Estimates, from a fitted model

ML-estimated elastic stiffness constant C12 [GPa]:
CrO = 113
YGe3 = 50.1
BiAgRb2Cl6 = 20.9
Mg0.06Fe0.94B1.97 = 146
AgEu9Ge3ClO6 = 40.3
KSrBr3 = 10.0
Al3GaS6 = 24.5
CrNO4 = 31.0
PtB2 = 198
TiAs2 = 52
ZrC0.8736N0.0364 = 100
PrB12 = 94
Pd0.05Rh0.95 = 184
Mo3Os0.62Ru0.38 = 175
Mo3Sb5.39Te1.61 = 73
RhPO4 = 71
Cu0.18Ni0.82 = 143
K7S13 = 9.9
Mg1.7Pd0.3 = 33.0
Pt0.73Rh0.27 = 231
Co0.94Rh0.06 (P63/mmc, no. 194) = 160
F2 = 3.57
Fe0.86Ni0.14 = 132